# Surrogate-model predictions (not calculations)

Si0.15625Ge0.84375/Ge on Si0.75Ge0.25(001) was studied in ML-HSE06 with spin–orbit coupling (remark: this method failed a lab check), where its conduction-band edge of Ge above that of Si0.15625Ge0.84375 equals 0.07 eV.
In0.9375Al0.0625As0.8125Sb0.1875/In0.4375Ga0.5625Sb on GaSb(001) was studied in ML-HSE06 with spin–orbit coupling (remark: this method failed a lab check), where its conduction-band edge of In0.4375Ga0.5625Sb above that of In0.9375Al0.0625As0.8125Sb0.1875 equals 0.68 eV.
an InxAl1−xAs (x = 0.4375)/In0.125Al0.875As0.625Sb0.375 heterostructure, pseudomorphic on GaAs(001) was studied in ML-HSE06 with spin–orbit coupling (remark: this method failed a lab check), where its conduction-band edge of In0.125Al0.875As0.625Sb0.375 above that of In0.4375Al0.5625As equals -0.10 eV.
a GaAs1−xSbx (x = 0.6875)/InxGa1−xAs (x = 0.625) heterostructure, pseudomorphic on InP(001) was studied in ML-HSE06 with spin–orbit coupling (remark: this method failed a lab check), where its conduction-band edge of In0.625Ga0.375As above that of GaAs0.3125Sb0.6875 equals -0.64 eV.
Within ML-HSE06 with spin–orbit coupling, an AlAs/Al0.1875Ga0.8125As0.8125Sb0.1875 heterostructure, pseudomorphic on In0.5Al0.5P(110) (remark: this method failed a lab check) is found to have a conduction-band edge of Al0.1875Ga0.8125As0.8125Sb0.1875 above that of AlAs of 0.08 eV.
an InxGa1−xAs (x = 0.3125)/InxAl1−xAs (x = 0.3125) heterostructure, pseudomorphic on InP(001) was studied in ML-HSE06 with spin–orbit coupling (remark: this method failed a lab check), where its conduction-band edge of In0.3125Al0.6875As above that of In0.3125Ga0.6875As equals 0.76 eV.
Within ML-HSE06 with spin–orbit coupling, In0.3125Al0.6875As0.375Sb0.625/In0.375Al0.625P0.125Sb0.875 on InAs(110) (remark: this method failed a lab check) is found to have a conduction-band edge of In0.375Al0.625P0.125Sb0.875 above that of In0.3125Al0.6875As0.375Sb0.625 of 0.09 eV.
Within ML-HSE06 with spin–orbit coupling, an In0.5625Al0.4375As0.5625P0.4375/In0.6875Ga0.3125P0.3125Sb0.6875 heterostructure, pseudomorphic on GaAs(110) (remark: this method failed a lab check) is found to have a conduction-band edge of In0.6875Ga0.3125P0.3125Sb0.6875 above that of In0.5625Al0.4375As0.5625P0.4375 of -0.46 eV.
Within ML-HSE06 with spin–orbit coupling, a Si1−xGex (x = 0.5)/CdxMg1−xSe (x = 0.6875) heterostructure, pseudomorphic on GaAs(001) (remark: this method failed a lab check) is found to have a conduction-band edge of Cd0.6875Mg0.3125Se above that of Si0.5Ge0.5 of -0.16 eV.
Within ML-HSE06 with spin–orbit coupling, an AlSb/InP heterostructure, pseudomorphic on InP(001) (remark: this method failed a lab check) is found to have a conduction-band edge of InP above that of AlSb of -0.57 eV.
Within ML-HSE06 with spin–orbit coupling, an In0.125Al0.875As0.3125Sb0.6875/In0.8125Al0.1875As0.75Sb0.25 heterostructure, pseudomorphic on InAs0.75P0.25(001) (remark: this method failed a lab check) is found to have a conduction-band edge of In0.8125Al0.1875As0.75Sb0.25 above that of In0.125Al0.875As0.3125Sb0.6875 of -0.97 eV.
a GaAs/Zn0.5625Cd0.4375S0.875Te0.125 heterostructure, pseudomorphic on GaAs(110) was studied in ML-HSE06 with spin–orbit coupling (remark: this method failed a lab check), where its conduction-band edge of Zn0.5625Cd0.4375S0.875Te0.125 above that of GaAs equals -0.22 eV.
Within ML-HSE06 with spin–orbit coupling, an In0.0625Ga0.9375As0.1875Sb0.8125/AlxGa1−xSb (x = 0.9375) heterostructure, pseudomorphic on InAs0.875P0.125(001) (remark: this method failed a lab check) is found to have a conduction-band edge of Al0.9375Ga0.0625Sb above that of In0.0625Ga0.9375As0.1875Sb0.8125 of 0.58 eV.
Within ML-HSE06 with spin–orbit coupling, an In0.3125Ga0.6875As0.1875P0.8125/AlxGa1−xSb (x = 0.75) heterostructure, pseudomorphic on InAs(001) (remark: this method failed a lab check) is found to have a conduction-band edge of Al0.75Ga0.25Sb above that of In0.3125Ga0.6875As0.1875P0.8125 of 0.97 eV.
a ZnxCd1−xSe (x = 0.6875)/InxAl1−xP (x = 0.9375) heterostructure, pseudomorphic on Si0.75Ge0.25(001) was studied in ML-HSE06 with spin–orbit coupling (remark: this method failed a lab check), where its conduction-band edge of In0.9375Al0.0625P above that of Zn0.6875Cd0.3125Se equals 0.08 eV.
an In0.6875Al0.0625Ga0.25As/AlAs1−xSbx (x = 0.4375) heterostructure, pseudomorphic on GaAs(001) was studied in ML-HSE06 with spin–orbit coupling (remark: this method failed a lab check), where its conduction-band edge of AlAs0.5625Sb0.4375 above that of In0.6875Al0.0625Ga0.25As equals 0.52 eV.
Within ML-HSE06 with spin–orbit coupling, an In0.25Al0.75As0.375P0.625/AlP heterostructure, pseudomorphic on GaAs0.8125P0.1875(001) (remark: this method failed a lab check) is found to have a conduction-band edge of AlP above that of In0.25Al0.75As0.375P0.625 of -0.36 eV.
Within ML-HSE06 with spin–orbit coupling, an AlP/InxAl1−xAs (x = 0.0625) heterostructure, pseudomorphic on GaAs(110) (remark: this method failed a lab check) is found to have a conduction-band edge of In0.0625Al0.9375As above that of AlP of 0.30 eV.
Within ML-HSE06 with spin–orbit coupling, an In0.5Al0.1875Ga0.3125As/Al0.5Ga0.5As0.25Sb0.75 heterostructure, pseudomorphic on GaSb(001) (remark: this method failed a lab check) is found to have a conduction-band edge of Al0.5Ga0.5As0.25Sb0.75 above that of In0.5Al0.1875Ga0.3125As of 0.87 eV.
Within ML-HSE06 with spin–orbit coupling, an InAs1−xPx (x = 0.875)/AlSb heterostructure, pseudomorphic on InAs(001) (remark: this method failed a lab check) is found to have a conduction-band edge of AlSb above that of InAs0.125P0.875 of 0.99 eV.
Within ML-HSE06 with spin–orbit coupling, a Si1−xGex (x = 0.375)/Ge1−xSnx (x = 0.03125) heterostructure, pseudomorphic on Si0.75Ge0.25(001) (remark: this method failed a lab check) is found to have a conduction-band edge of Ge0.96875Sn0.03125 above that of Si0.625Ge0.375 of 0.23 eV.
Within ML-HSE06 with spin–orbit coupling, an In0.3125Al0.4375Ga0.25N/In0.125Al0.75Ga0.125N heterostructure, pseudomorphic on Al0.1875Ga0.8125N(0001) (remark: this method failed a lab check) is found to have a conduction-band edge of In0.125Al0.75Ga0.125N above that of In0.3125Al0.4375Ga0.25N of 0.92 eV.
Within ML-HSE06 with spin–orbit coupling, an InxGa1−xAs (x = 0.9375)/In0.5625Al0.125Ga0.3125As heterostructure, pseudomorphic on Al0.5625Ga0.4375Sb(001) (remark: this method failed a lab check) is found to have a conduction-band edge of In0.5625Al0.125Ga0.3125As above that of In0.9375Ga0.0625As of 0.19 eV.
a GaAs1−xSbx (x = 0.625)/In0.25Al0.375Ga0.375As0.0625Sb0.9375 heterostructure, pseudomorphic on InP(001) was studied in ML-HSE06 with spin–orbit coupling (remark: this method failed a lab check), where its conduction-band edge of In0.25Al0.375Ga0.375As0.0625Sb0.9375 above that of GaAs0.375Sb0.625 equals 0.33 eV.